Estimates from a network trained on simulations for known or invented materials (not simulated directly)

According to ML-r²SCAN, RbGe2(LaO3)F2 [R32, no. 155] (at 300 kelvin) has an isotope-pure lattice thermal conductivity (LTC) of 1.6 W m-1 K-1.